monoclinic IrSbSe in P2$_{1}$/c, No. 14 by ML-r2SCAN meta-GGA → static dielectric constant 21
tetragonal BaCaSn in P4/nmm, No. 129 by ML-r2SCAN meta-GGA → static dielectric constant 26
triclinic Ca$_{4}$Zr$_{4}$Ge$_{7}$SiO$_{28}$ in P1, No. 1 by ML-r2SCAN meta-GGA → static dielectric constant 15
monoclinic CuWO$_{3}$F$_{2}$ in P2$_{1}$/m, No. 11 by ML-PBEsol+U → static dielectric constant 14
tetragonal YZrZnN$_{3}$ in I$\bar{4}$, No. 82 by ML-r2SCAN meta-GGA → static dielectric constant 21
La2MgRuO6 in Cmcm by ML-r2SCAN and HSE06 → static dielectric constant 25
monoclinic Sr$_{2}$In$_{3}$Si$_{3}$Sb$_{3}$O$_{20}$ in Pm, No. 6 by ML-r2SCANh → static dielectric constant 11
Han purple (BaCuSi$_{2}$O$_{6}$) in I4/mmm, No. 139 by ML-r2SCAN meta-GGA → static dielectric constant 8
ZnGaSiAs3 in C2221 by ML-HSEsol → static dielectric constant 12
Li6Nb2TeS7 in Pmm2 by ML-r2SCAN and r2SCAN+rVV10 → static dielectric constant 6.5
BaLaCuB2S6 in Cmcm by ML-r2SCANh → static dielectric constant 11
rhombohedral KGaO$_{2}$ (potassium metagallate) in R$\bar{3}$m, No. 166 by ML-r2SCANh → static dielectric constant 11
Ba7I2F12 in P-3m1 by ML-r2SCAN meta-GGA → static dielectric constant 9
MnWO4 in Cm by ML-r2SCAN+U and HSE06 → static dielectric constant 21
cubic Cd$_{2}$Sn$_{3}$O$_{8}$ in P4$_{3}$32, No. 212 by ML-r2SCAN meta-GGA → static dielectric constant 10
orthorhombic AuPa$_{2}$F$_{12}$ in Pmna, No. 53 by ML-r2SCAN+rVV10 and HSE06 → static dielectric constant 8